Estimates from a network trained on simulations for known or invented materials (not first-principles results)

ML-r2SCAN run on SrCa3S4 [Cmmm] (remark: without LO-TO splitting) finished: highest optical phonon frequency at Γ = 287 cm⁻¹
ML-r2SCAN+rVV10 with HSE06 band edges run on cubic CaF2 (110)/rhombohedral La2GeI2 (0001), lattice match 2 finished: valence band step from the substrate to the film = -3.69 eV
ML-r2SCAN+rVV10 with HSE06 band edges run on Co (10-10)/1L-HfS2 (remark: this method failed a lab check) finished: n-SBH = 0.37 eV
ML-r2SCAN run on Hf7Mg2Cr2N7 [Cm] finished: G = 127 GPa
ML-r2SCAN run on CuMgSi [P63/mmc] finished: K_0 = 91 GPa
ML-r2SCAN run on Fe2Ge4La3 [C2/m], Ge/Fe site exchange, charge: 0 finished: total energy change on exchanging the positions of two nearby atoms = 1.34 eV
ML-HSE06 run on BaF5IPb2 [P4/nmm] finished: optical dielectric constant = 3.68
ML-r2SCAN run on Fe3Mn2Ni3 [P-4m2] finished: G = 71 GPa
ML-r2SCAN run on CuEuFS [P4/nmm] finished: static dielectric constant = 14.3
ML-r2SCAN run on Ba3PtSb2 [Pnma] finished: enthalpy of formation = -1.19 eV atom⁻¹
ML-r2SCAN run on MgSi3 (0001) surface [R-3m] finished: work function Φ = 3.86 eV
ML-r2SCAN+rVV10 with HSE06 band edges run on rhombohedral SrCN2 (11-20) covered by cubic Al (111) (remark: this method failed a lab check) finished: n-SBH = 1.36 eV
ML-r2SCAN run on solid solution of carbon in platinum at a temperature of 800 K finished: GB segregation free energy = -0.32 eV
ML-r2SCANh run on AgHg2InSe4 [I-42m] finished: predicted bandgap = 0.37 eV
ML-LDA run on ordered Al0.625In0.25Ga0.125 (110) surface [I4/mcm] finished: work function Φ = 4.24 eV
ML-LDA run on Al9Cu7 (210) surface [Pm-3m] finished: specific surface energy = 1.26 J m-2